Estimates for ideal, clean interfaces

{"compound": "P63/mmc Co(10-11) on P-3m1 MgBr2(0001)", "method": "ML-predicted r²SCAN+rVV10", "remark": "this method failed a lab check: work of separation", "work of separation [J/m^2]": 0.24}
{"compound": "Cmcm ScGe(001) on P4/mmm NbRu(110)", "method": "ML-predicted r²SCAN+rVV10", "work of separation [J/m^2]": 3.23}
{"compound": "Bi2TeO5(100) (Aem2)/ZnIn2Se4(100) (I-4) junction", "method": "ML-predicted r²SCAN+rVV10", "work of separation [J/m^2]": 0.23}
{"compound": "WSi2(001) (I4/mmm)/InGaZnO4(11-20) (R3m) junction", "method": "ML-predicted r²SCAN+rVV10", "remark": "this method failed a lab check: work of separation", "work of separation [J/m^2]": 2.55}
{"compound": "Pm-3m LuPd(100) on Im-3m V(100)", "method": "ML-predicted r²SCAN+rVV10", "work of separation [J/m^2]": 3.49}
{"compound": "MoS2(0001) (P63/mmc)/Ge2ON2(110) (Cmc21) junction", "method": "ML-predicted r²SCAN+rVV10", "work of separation [J/m^2]": 0.36}
{"compound": "I4/mcm Hf2Si(001) on Pm-3m ThRh3(100)", "method": "ML-predicted r²SCAN+rVV10", "work of separation [J/m^2]": 6.54}
{"compound": "Tl(0001) on anatase-structured TiO2(101)", "method": "ML-predicted r²SCAN+rVV10", "remark": "this method failed a lab check: a work of adhesion's change between two substrates", "work of separation [J/m^2]": 0.5}
{"compound": "W(110) on Ti2N(101)", "method": "ML-predicted r²SCAN+rVV10", "remark": "this method has passed no lab check, and failed one on pairs that react", "work of separation [J/m^2]": 3.72}
{"compound": "Pt3Ge(112) (I4/mcm)/Cu2ZnSnSe4(100) (I-4) junction", "method": "ML-predicted r²SCAN+rVV10", "remark": "this method failed a lab check: work of separation", "work of separation [J/m^2]": 1.67}
{"compound": "Cu(111) (Fm-3m)/NbIr3(110) (Pm-3m) junction", "method": "ML-predicted r²SCAN+rVV10", "work of separation [J/m^2]": 3.98}
{"compound": "Pb(110) (Fm-3m)/ScS(100) (Fm-3m) junction", "method": "ML-predicted r²SCAN+rVV10", "work of separation [J/m^2]": 0.66}
{"compound": "FeNi3(111) (Pm-3m)/MgSiAs2(001) (I-42d) junction", "method": "ML-predicted r²SCAN+rVV10", "remark": "this method failed a lab check: work of separation", "work of separation [J/m^2]": 2.58}
{"compound": "AgInSe2(110) (I-42d)/LaCuOSe(100) (P4/nmm) junction", "method": "ML-predicted r²SCAN+rVV10", "work of separation [J/m^2]": 0.63}
{"compound": "Ga(010) on corundum-structured In2O3(11−20)", "method": "ML-predicted r²SCAN+rVV10", "remark": "this method failed a lab check: a work of adhesion's change between two substrates", "work of separation [J/m^2]": 1.65}
{"compound": "LaS(100) (Fm-3m)/Sr4As2O(001) (I4/mmm) junction", "method": "ML-predicted r²SCAN+rVV10", "remark": "this method failed a lab check: work of separation", "work of separation [J/m^2]": 0.63}
{"compound": "In(110) (I4/mmm)/ScAlO3(100) (Pnma) junction", "method": "ML-predicted r²SCAN+rVV10", "remark": "this method failed a lab check: work of separation", "work of separation [J/m^2]": 0.87}
{"compound": "Fd-3m LaRu2(110) on Ia-3 Y2O3(110)", "method": "ML-predicted r²SCAN+rVV10", "remark": "this method failed a lab check: work of separation", "work of separation [J/m^2]": 1.74}
{"compound": "Fddd Sc2Se3(001) on Pnma La2TiO5(100)", "method": "ML-predicted r²SCAN+rVV10", "work of separation [J/m^2]": 1.87}
{"compound": "YPt2(100) (Fd-3m)/Ga2AsP(100) (P-4m2) [zincblende (110)] junction", "method": "ML-predicted r²SCAN+rVV10", "remark": "this method failed a lab check: work of separation", "work of separation [J/m^2]": 1.95}
{"compound": "FeRh(100) (Pm-3m)/BiInO3(110) (Pna21) junction", "method": "ML-predicted r²SCAN+rVV10", "remark": "this method failed a lab check: work of separation", "work of separation [J/m^2]": 2.28}
{"compound": "MoO2(100) (P21/c)/WC(10-10) (P-6m2) junction", "method": "ML-predicted r²SCAN+rVV10", "work of separation [J/m^2]": 2.08}
{"compound": "Re(0001) on LaInO3(100)", "method": "ML-predicted r²SCAN+rVV10", "remark": "this method failed a lab check: a work of adhesion's change between two substrates", "work of separation [J/m^2]": 2.14}
{"compound": "TiSb2(101) (I4/mcm)/Cr3C2(001) (Pnma) junction", "method": "ML-predicted r²SCAN+rVV10", "work of separation [J/m^2]": 3.18}